Values estimated by a neural network for real and hypothetical materials

| crystal | space group | method | Drude plasma frequency [eV] |
|---|---|---|---|
| Fe6Ni5Ru | Immm | ML-r2SCAN | 5.1 |